Surrogate-model predictions

1. Nb2C(201) with a V3B4(001) overlayer: ML-predicted r²SCAN+rVV10 W_sep 5.68 J/m^2
2. Fd-3m ZnAl2S4(110) on P42/nmc ZrO2(100): ML-predicted r²SCAN+rVV10 W_sep 0.84 J/m^2